Calculated results with some random noise added

{"compound": "polar orthorhombic hafnium dioxide", "space_group": "Pca2_1", "system": "C–La complex (CO–LaHf)", "method": "approximate hybrid DFT (HSE06)", "Eb for (C_O-La_Hf) (q = -3) formed from C_O (q = -2) + La_Hf (q = -1) (positive if bound) [eV]": -1.01}